Estimates from a network trained on simulations for possibly hypothetical materials:

With ML-HSE06 hybrid DFT, we obtain for CoYSe (cobalt yttrium selenide) [F4̄3m] a predicted bandgap energy of 1.27 eV.

Calculations on KSc(BH₄)₄ [Cmcm] with ML-GW (G0W0@r2SCAN) yield a predicted bandgap energy of 8.81 eV.

With an ML model of an optimally tuned hybrid with spin-orbit coupling, we obtain for Si₃Sn₂Ge₃Ir₂O₆ [P1̄] a predicted bandgap energy of 1.61 eV.

Calculations on Ba₂AsI [R3̄m] with ML-HSEsol yield a predicted bandgap energy of 1.77 eV.

Calculations on Ag2SrO4 [I41/a] with ML-GW (G0W0@r2SCAN) yield a predicted bandgap energy of 2.35 eV.

With ML-HSE06 hybrid DFT, we obtain for Cu₂OCl₂ [I4₁/amd] a predicted bandgap energy of 3.11 eV.

With ML-HSE06 hybrid DFT, we obtain for C28H28O2P2 [P-1] a predicted bandgap energy of 4.09 eV.

Calculations on Ba₂CuB₃C₃O₉N₃ [R3] with ML-HSE06 hybrid DFT yield a predicted bandgap energy of 3.64 eV.

With ML-HSE06 hybrid DFT, we obtain for La4Bi2SbTe [P2/m] a predicted bandgap energy of 0.00 eV.

Calculations on Ta₄NbS₈ (tantalum niobium sulfide) [P6₃/mmc] with ML-HSE06 hybrid DFT yield a predicted bandgap energy of 0.00 eV.

With ML-HSE06 hybrid DFT, we obtain for CaSn₂F₁₁ (calcium tin fluoride) [Ibam] a predicted bandgap energy of 2.73 eV.

Calculations on Sr2CaAsN [Imma] with ML-DD-RSH-CAM with spin-orbit coupling yield a predicted bandgap energy of 1.45 eV.